Output of a DFT surrogate for possibly hypothetical materials (not calculations).

Calculations on the Hf<sub>0.8</sub>In<sub>0.2</sub>O<sub>1.9</sub>/Si heterojunction with ML-r²SCAN with hybrid band edges (remark: a learned potential made the glass; this method failed a lab check) yield an electron tunneling barrier of 0.9 eV.
With ML-r²SCAN+rVV10, we obtain for Cu2CdI4 [P-42m] an effective hole mass of 1.4 m₀.